Estimates, from a fitted model

Columns: ML-estimated band gap energy [eV]; ML-estimated coefficient of thermal expansion [10⁻⁶/K]; ML-estimated characteristic Debye temperature [kelvins]
Ba2Ta2ClO6: 3.77 12.0 307
PtF2O: 1.86 13.0 248
RbTbSe1.4Te0.6: 2.49 16.6 204
Dy4RuS2O6: 1.24 8.6 353
CsLiI3: 3.35 47.4 104
Eu0.99Cd0.01LiPSe4: 2.00 17.1 190
Zr0.5Ta0.31P0.5O1.69: 1.76 6.3 457
NbCsGe3O9: 4.15 5.3 375